At the ML-r²SCAN level, Li3Mg2ZnHg3As9 (R-3m) (remark: without LO-TO splitting) shows a top zone-centre optical mode of 334 1/cm.

According to ML-r2SCAN+rVV10, TeSb2O6 (No. 12) (remark: without LO-TO splitting) has a top zone-centre optical mode of 727 1/cm.